Calculated results with some random noise added

Q: What does approximate HSE06 hybrid DFT give for a defect pair of substitutional As on the N site and substitutional Ca on the Ga site in GaN (remark: As_N–Ca_Ga can rearrange into a lower defect)?
A: The association energy for As_N^{1+} + Ca_Ga^{1+} + h⁺ -> (As_N-Ca_Ga)^{3+} (positive means attraction) is 1.11 eV.

Q: What does approximate HSE06 hybrid DFT give for a defect pair of substitutional C on the O site and a Cu interstitial defect in α-quartz SiO2 in P3221 (remark: C_O–Cu_i(+3) may not be converged; the host may rearrange around C_O–Cu_i(+3))?
A: The association energy for C_O^{2+} + Cu_i^{1+} -> (C_O-Cu_i)^{3+} (positive means attraction) is -1.63 eV.

Q: What does approximate HSE06 hybrid DFT give for a defect pair of substitutional C on the N site and substitutional C on the N site in hexagonal BN?
A: The association energy for C_N^{0} + C_N^{0} -> (C_N-C_N)^{0} (positive means attraction) is -0.2 eV.

Task: estimate the approximate HSE06 hybrid DFT result for a defect pair of a Si monovacancy and a F interstitial defect in 4H-SiC in P63mc (remark: v_Si–F_i(+1) can rearrange into a lower defect; v_Si–F_i can rearrange into a lower defect; v_Si can rearrange into a lower defect).
Answer: association energy for V_Si^{0} + F_i^{1+} -> (V_Si-F_i)^{1+} (positive means attraction) 3.45 eV

Task: estimate the approximate HSE06 hybrid DFT result for a defect pair of substitutional Mg on the Hf site and substitutional Ta on the Hf site in ferroelectric orthorhombic HfO2 (remark: some electrons of Mg_Hf–Ta_Hf(-5) may be the host's own; Mg_Hf–Ta_Hf(-5) may not be converged; some electrons of Ta_Hf(-3) may be the host's own).
Answer: association energy for Mg_Hf^{2-} + Ta_Hf^{3-} -> (Mg_Hf-Ta_Hf)^{5-} (positive means attraction) -0.35 eV

Q: What does approximate HSE06 hybrid DFT give for a defect pair of substitutional Hf on the Y site and substitutional N on the O site in cubic Y2O3 in Ia-3?
A: The association energy for Hf_Y^{1+} + N_O^{1-} -> (Hf_Y-N_O)^{0} (positive means attraction) is 0.89 eV.

Task: estimate the approximate HSE06 hybrid DFT result for a defect pair of antisite Zn on the Ga sublattice and a H interstitial defect in InGaZnO4 in P2/m (ordered alloy).
Answer: association energy for Fermi energy at mid-gap (positive means attraction) 0.7 eV

Q: What does approximate HSE06 hybrid DFT give for a defect pair of a substitutional Se impurity and a substitutional Te impurity in Si?
A: The association energy for Se_Si^{0} + Te_Si^{1+} -> (Se_Si-Te_Si)^{1+} (positive means attraction) is 1.71 eV.

Q: What does approximate HSE06 hybrid DFT give for a defect pair of antisite As on the Ga sublattice and substitutional Te on the As site in GaAs?
A: The association energy for As_Ga^{0} + Te_As^{1+} -> (As_Ga-Te_As)^{1+} (positive means attraction) is 0.56 eV.

Q: What does approximate HSE06 hybrid DFT give for Ge on Al's site next to Hf on Al's site in wurtzite AlN in P63mc?
A: The association energy for Fermi energy at the conduction band edge (positive means attraction) is 1.28 eV.

Q: What does approximate HSE06 hybrid DFT give for a defect pair of substitutional Ca on the Ga site and substitutional Mg on the Ga site in β-Ga2O3 in C2/m?
A: The association energy for Ca_Ga^{1-} + Mg_Ga^{0} -> (Ca_Ga-Mg_Ga)^{1-} (positive means attraction) is 0.13 eV.

Q: What does approximate HSE06 hybrid DFT give for a defect pair of substitutional Mg on the Zr site and substitutional Y on the Zr site in monoclinic ZrO2?
A: The association energy for Mg_Zr^{2-} + Y_Zr^{1-} -> (Mg_Zr-Y_Zr)^{3-} (positive means attraction) is -0.03 eV.

Task: estimate the approximate HSE06 hybrid DFT result for a defect pair of substitutional C on the S site and substitutional O on the S site in 2H-MoS2 (remark: C_S–O_S(0) has its parts in two layers).
Answer: association energy for neutral defects (positive means attraction) -0.57 eV

Task: estimate the approximate HSE06 hybrid DFT result for W on Hf's site next to Y on Zr's site in HfZrO4 in Pc (an ordered alloy).
Answer: association energy for W_Hf^{1+} + Y_Zr^{1-} -> (W_Hf-Y_Zr)^{0} (positive means attraction) 0.73 eV